the a-Hf$_{0.8}$Zr$_{0.2}$O$_{2}$/GaAs interface was studied in ML-r2SCAN with hybrid band edges (remark: a learned potential made the glass; this method failed a lab check), where its ΔE$_{c}$ (barrier for electrons) equals 1.95 eV. InNiGe (space group P4/mbm, #127) was studied in ML-DFT-r2SCAN, where its shear modulus G equals 42.3 GPa. Within ML-r2SCAN+rVV10 with HSE06 band edges, P-4m2 AlInAs2(100) [zincblende (110)] on P21/m PbTi3O7(001) is found to have a valence-band offset (film minus the substrate) of 2.04 eV. Within ML-DFT-r2SCAN, Ni$_{5}$V$_{3}$Sb$_{5}$ (space group P-62m, #189) is found to have a formation energy per atom of -0.16 eV per atom.